Machine-learning estimates for real and hypothetical materials (not calculations).

| crystal | space group | method | result |
|---|---|---|---|
| NaLa3GeSe3 | I4132 | ML-r2SCAN meta-GGA | high-frequency dielectric constant ε$_{∞}$ (r2SCAN) 11.2 |
| Al$_{3}$C$_{3}$Ho | P6$_{3}$/mmc | ML-HSE06 hybrid DFT | high-frequency dielectric constant 9.5 |
| Ag$_{2}$GeS$_{2}$Te$_{2}$Zn | C2 | ML-r2SCAN meta-GGA | high-frequency dielectric constant ε$_{∞}$ (r2SCAN) 9.0 |
| AsCdPZn | P2$_{1}$2$_{1}$2$_{1}$ | ML-r2SCAN meta-GGA | high-frequency dielectric constant ε$_{∞}$ (r2SCAN) 14.6 |
| Mg(IO$_{3}$)$_{2}$ (magnesium iodate) | P2$_{1}$ | ML-r2SCAN meta-GGA | high-frequency dielectric constant ε$_{∞}$ (r2SCAN) 3.47 |
| AlCu$_{2}$GaTe$_{4}$ | I$\bar{4}$ | ML-r2SCAN meta-GGA | high-frequency dielectric constant ε$_{∞}$ (r2SCAN) 10.1 |
| AlO$_{6}$SrTiY | R3 | ML-r2SCAN meta-GGA | high-frequency dielectric constant ε$_{∞}$ (r2SCAN) 4.51 |
| Ag$_{4}$CuF$_{18}$Rb$_{8}$Zn$_{2}$ | Pmmn | ML-HSE06 hybrid DFT | high-frequency dielectric constant 2.36 |
| B$_{6}$CuF$_{24}$N$_{4}$O$_{6}$ | R3m | ML-HSE06 hybrid DFT | high-frequency dielectric constant 1.96 |
| CuF$_{6}$HgMg | P$\bar{1}$ | ML-HSE06 hybrid DFT | high-frequency dielectric constant 2.40 |
| indium beta-alumina (Al$_{11}$InO$_{17}$) | - | ML-HSE06 hybrid DFT | high-frequency dielectric constant 3.08 |
| TlScO2 | R32 | ML-r2SCAN meta-GGA | high-frequency dielectric constant ε$_{∞}$ (r2SCAN) 6.67 |
| B$_{2}$GaK$_{3}$O$_{6}$ | Pnnm | ML-r²SCAN0 | high-frequency dielectric constant 2.39 |
| F$_{6}$FeK$_{2}$Na | Fm$\bar{3}$m | ML-HSE06 hybrid DFT | high-frequency dielectric constant 2.07 |
| AlBCa$_{5}$Mg$_{2}$N$_{7}$Rb | P2$_{1}$/c | ML-r2SCAN meta-GGA | high-frequency dielectric constant ε$_{∞}$ (r2SCAN) 4.69 |
| BaSrSn | Pnma | ML-r2SCAN meta-GGA | high-frequency dielectric constant 14.6 |
| PbB$_{4}$O$_{7}$ (lead tetraborate) | Pmn2$_{1}$ | ML-r2SCAN meta-GGA | high-frequency dielectric constant ε$_{∞}$ (r2SCAN) 3.69 |
| RbLi6Zn3HBr14 | R3m | ML-HSE06, on the structure from r²SCANh | ion-clamped dielectric constant from the HSE06 hybrid functional 2.98 |
| CuSi | F$\bar{4}$3m | ML-r2SCAN meta-GGA | high-frequency dielectric constant ε$_{∞}$ (r2SCAN) 14.5 |
| TlGaTe$_{2}$ (thallium gallium telluride) | I4/mcm | ML-r2SCAN meta-GGA | high-frequency dielectric constant 11.4 |
| Ba$_{6}$Hf$_{5}$S$_{20}$Sr$_{4}$ | I$\bar{4}$ | ML-r²SCAN and r²SCAN+rVV10 | high-frequency dielectric constant 6.24 |
| Au$_{3}$P$_{6}$SiSn$_{4}$ | I$\bar{4}$2m | ML-r2SCAN meta-GGA | high-frequency dielectric constant ε$_{∞}$ (r2SCAN) 21.0 |
| B$_{6}$O$_{12}$SZn$_{4}$ | I$\bar{4}$3m | ML-r2SCAN meta-GGA | high-frequency dielectric constant 3.26 |
| AlCuSe$_{4}$Zn$_{2}$ | I$\bar{4}$2m | ML-r²SCANh | high-frequency dielectric constant 6.20 |
| CrF$_{6}$Ge$_{2}$ | C2/c | ML-HSE06 hybrid DFT | high-frequency dielectric constant 2.50 |
| Al$_{13}$As$_{14}$Sc | R3 | ML-r2SCAN meta-GGA | high-frequency dielectric constant ε$_{∞}$ (r2SCAN) 8.4 |
| Rb2NaBr3 | Pnma | ML-r²SCAN and r²SCAN+rVV10 | high-frequency dielectric constant 2.54 |
| Al$_{3}$Ga$_{2}$InS$_{9}$ | C2/m | ML-r2SCAN meta-GGA | high-frequency dielectric constant ε$_{∞}$ (r2SCAN) 5.28 |
| CsMo$_{2}$NiO$_{8}$ | P$\bar{3}$ | ML-r²SCAN+U and HSE06 | high-frequency dielectric constant 3.55 |
| Po$_{4}$TaTl$_{3}$ | I$\bar{4}$3m | ML-r2SCAN meta-GGA | high-frequency dielectric constant 11.7 |
| HgNa$_{2}$Se$_{4}$Si | I$\bar{4}$2m | ML-HSE06 hybrid DFT | high-frequency dielectric constant 5.83 |
| Ag$_{3}$F$_{6}$Tl | P$\bar{3}$1c | ML-r2SCAN meta-GGA | high-frequency dielectric constant ε$_{∞}$ (r2SCAN) 3.57 |